Machine-learning estimates, not calculations

formula, space group, system, theory, result
diamond cubic Si, Fd-3m, interstitial Ni adjacent to Y substituting for Si, surrogate HSE06, pair binding energy for a Fermi level at the valence band's top 0.85 eV
beta-SiC, -, P replacing a Si atom beside Cl on the C site, estimated HSE06, binding energy when E_F lies at the conduction band's bottom 0.87 eV
monoclinic HfO2, P21/c, Ni_Hf-Li_i complex, surrogate HSE06, pair binding energy at total charge -2 1.74 eV